Rough figures, taken from calculations and perturbed at random.

At the approximate r2SCAN with HSE06 band edges level, the Φ$_{Bp}$ for Mo on diamond(110) (remark: this method failed its lab check) is 1.30 eV.
Property: Φ$_{Bp}$; system: ZrSi2 on Si(001), with segregated Ir (remark: this method failed its lab check); approximate r2SCAN with HSE06 band edges value: about 0.9 eV.
In the case of amorphous La0.6Hf0.4O1.7 on InAlAs2 (remark: a learned potential made the glass; this method failed its lab check), the ΔE$_{v}$ (InAlAs$_{2}$ relative to La$_{0.6}$Hf$_{0.4}$O$_{1.7}$) from approximate r2SCAN with hybrid band edges is about 2.35 eV.
For the Φ$_{Bp}$ for TaGe2 on diamond(111) (remark: this method failed its lab check), the approximate r2SCAN with HSE06 band edges value is 1.20 eV.
Using approximate r2SCAN with HSE06 band edges, we find that the Φ$_{Bp}$ for VGe$_{2}$ on a ZnO(000$\bar{1}$) substrate (remark: this method failed its lab check) is about 2.06 eV.
Going by approximate r2SCAN+rVV10 with HSE06 band edges, the Φ$_{Bp}$ for TmIn$_{3}$(111)/cubic ZrO$_{2}$(111) (remark: this method failed a lab check: a barrier's change between two metals on one substrate; 4f levels left out) should be about 3.95 eV.
Here the Φ$_{Bp}$ for Fe$_{4}$N(110)/YScO$_{3}$(100) (remark: this method failed a lab check: a barrier's change between two metals on one substrate) is given by approximate r2SCAN+rVV10 with HSE06 band edges as 3.1 eV.
When PdSb$_{2}$(100)/Ca$_{2}$GeO$_{4}$(101) (remark: this method failed a lab check: a barrier's change between two metals on one substrate) is treated with approximate r2SCAN+rVV10 with HSE06 band edges, the Φ$_{Bp}$ is 3.2 eV.
